Neural-network predictions for known or invented materials (not calculations).

With ML-DFT (r2SCAN), we obtain for Sc2H3P3O9 (P6_3/m, no. 176) an effective mass (holes) of 9.6 m0.
Calculations on GaAs/Zn0.8125Mg0.1875S0.25Se0.75 on GaAs(001) with ML-HSE06 + spin-orbit coupling (remark: this method failed a lab check) yield a valence band lineup (GaAs measured from Zn0.8125Mg0.1875S0.25Se0.75) of 1.18 eV.